Neural-network predictions for known or invented materials (not first-principles results).

[ML-DFT (r2SCAN)] RuAgPb [P63mc]: absorption of a small sphere in water (700 to 1350 nm) = 4.81 μm²/μm³